Estimates, from a fitted model

For each compound: ML-estimated elastic modulus [GPa]; ML-estimated shear modulus μ [GPa]
Ho6 Nd6 S22 Sr3 Tl2 = 82 32.7
Cr0.9V0.1 = 288 114
Ti₀.₉₉Hf₀.₀₁N = 466 192
Ta₀.₁Nb₀.₉B = 486 204
C1 Li4 N4 Ti1 = 79 31.2
Mg8Sn3Si = 82 36.6
As5 Er3 O20 Y2 = 153 59
Hf1 Ni5 Zr4 = 115 41.1